Estimated by a model fitted to DFT

We ran ML-r2SCAN on interstitial Sr atoms in charge state +2 in diamond and found that its migration energy is 2.72 eV.